Surrogate-model predictions

| formula | theory | remark | ideal work of separation (W_sep) [J m-2] |
|---|---|---|---|
| Fm-3m TiN(100) on C2/m Nb2Se(001) | estimated r2SCAN+rVV10 | - | 1.18 |
| YNbO₄ (010) (C2/c) on a CdO (100) (Fm3̄m) substrate | estimated r2SCAN+rVV10 | - | 0.68 |
| YCu₅ (112̄1) (P6/mmm) on a Ta₂Ni (110) (I4/mcm) substrate | estimated r2SCAN+rVV10 | - | 3.86 |
| Hf (0001) (P6₃/mmc) on a TaNi₂ (112) (I4/mmm) substrate | estimated r2SCAN+rVV10 | - | 4.77 |
| Pm-3m Ni3Ge(100) on P63/m Nb3Se4(10-10) | estimated r2SCAN+rVV10 | - | 2.25 |
| AuSn₄ (001) (Ccce) on a MnGa (001) (P4/mmm) substrate | estimated r2SCAN+rVV10 | - | 2.45 |
| Cu₂O (111) (Pn3̄m) on a 6H SiC (0001)A substrate | estimated r2SCAN+rVV10 | - | 2.82 |
| P63/mmc Ru(0001) on I4/mmm WSi2(101) | estimated r2SCAN+rVV10 | - | 4.74 |
| Fm-3m Ag(110) on R-3m RbTbS2(10-14) | estimated r2SCAN+rVV10 | this method failed a lab check: work of separation | 0.95 |
| Fm-3m LaSe(100) on Pbcn Mo2C(101) | estimated r2SCAN+rVV10 | - | 2.11 |
| I4/m Zr5Te4(110) on Cmcm CaAg(001) | estimated r2SCAN+rVV10 | - | 1.07 |
| HfH₂ (101) (I4/mmm) on an Os (0001) (P6₃/mmc) substrate | estimated r2SCAN+rVV10 | - | 3.85 |
| Fe₃C (010) (Pnma) on a Ru (101̄1) (P6₃/mmc) substrate | estimated r2SCAN+rVV10 | - | 5.19 |
| Fddd TiGe2(010) on R3m MoS2(0001) | estimated r2SCAN+rVV10 | this method failed a lab check: work of separation | 0.39 |
| GaSb (110) (F4̄3m) on a Sn₂S₃ (001) (Pnma) substrate | estimated r2SCAN+rVV10 | - | 0.24 |
| Pnma NiGe(101) on Pnma Pt2Ge3(001) | estimated r2SCAN+rVV10 | - | 2.66 |